| Formula | Space group | Functional | ρ [g/cm^3] |
|---|---|---|---|
| lithium stannate | Fddd | ML-DFT (r2SCAN) | 5.0 |